Within ML-r2SCAN meta-GGA, LuCuB5O10 (space group No. 72) is found to have an electron effective mass m* of 32 m₀.
Within ML-r2SCAN meta-GGA, the (11-20) surface of LaPtPO (space group P63/mmc) is found to have a surface formation energy of 0.85 J/m².
the tungsten disilicide (110)–1L molybdenum disulfide interface was studied in ML-r²SCAN+rVV10 with HSE06 band edges (remark: this method failed a lab check), where its n-SBH equals 0.50 eV.
Within ML-r2SCAN meta-GGA, Dy6Y13Al13O48 (space group Pmm2) is found to have a hole effective mass mh* of 2.67 m₀.